Estimates only: a machine-learned model predicted what each named method would give, and no value below is a calculation or measurement. Some random noise has been added.

For the best-site segregation energy for one Mg atom in place of a host Ge atom at the plane of contact between V3Ir (relaxed from COD 1523683) and Ge(001) (remark: an idealized interface), the ML-r2SCAN value is -2.2 eV.
For a system consisting of RuAl(110) on Sr-ended SrHfO3(101) (orthorhombic perovskite structure) with B impurities at 5.3e14 cm⁻² between them (remark: this method failed a lab check: a work of adhesion's change between two substrates), the ML-r2SCAN+rVV10 impurity-modified work of separation is 2.2 J/m².
The ML-r2SCAN functional places the interfacial segregation energy (energy at the preferred interface site, taking the semiconductor interior as zero) for Zn at an interstitial site located at the Si(001)/Ni3Sb boundary (remark: an idealized interface) at about -3.1 eV.
The ML-r2SCAN functional places the work of separation for Rh(111) deposited over O at 0.84 monolayer coverage on LiNbO3(11-20) (lithium niobate structure) (remark: not checked against measurements) at 0.12 J/m2.
Our ML-HSE06 estimate of the defect-defect binding energy for Ge with the Ag-on-Ge substitution sitting right next to Cd on a host lattice site (remark: all defects neutral) is about 0.82 eV.
